# Values estimated by a neural network for known or invented materials

We ran ML-r2SCAN with HSE06 band edges on Sb on Se's site in Cu2Al2Se3S in C2 (remark: further charges may be stable) and found that its (0/−) charge transition level above the VBM is 1.14 eV.